formula & symmetry & system & functional & remark & result \\
\hline
Ir(001) bonded to ZnTiO$_{3}$(10$\bar{1}$4) (ilmenite type) & - & - & ML-r2SCAN+rVV10 with HSE06 band edges & - & E$_{c}$ − E$_{F}$ at the interface 1.84 eV \\
cubic PbTe(100) covered by cubic Al(110) & - & - & ML-r2SCAN+rVV10 & this method failed a lab check & work of separation (WoS) 0.70 J m-2 \\
ErZrSb & I4/mmm & (310) surface & ML-r2SCAN meta-GGA & - & vacuum work function 3.51 eV \\
cubic Pd$_{2}$Sb & Fm$\bar{3}$m, cubic & - & ML-DFT (PBEsol) & - & elastic shear modulus 22.5 GPa \\
a-Zr-Ni-Co (19 at.% Ni and 16 at.% Co, balance Zr) & - & - & ML-r2SCAN meta-GGA & a learned potential made the glass & density (d) 7.18 g/cm³ \\
tetragonal Zn$_{2}$SnSiAs$_{4}$ & I$\bar{4}$, tetragonal & Li dopant on a Zn site & ML-HSE06 hybrid DFT & further charges may be stable & charge-state transition level (0/−1) referenced to the VBM 0.02 eV \\
orthorhombic Y$_{4}$MgPd$_{3}$ & Pmm2, orthorhombic & - & ML-r2SCAN meta-GGA & - & ω$_{p}$ 3.34 eV \\
orthorhombic YScS$_{3}$ & Pnma, orthorhombic & - & ML-r2SCAN meta-GGA & - & heat of formation -2.30 eV per atom \\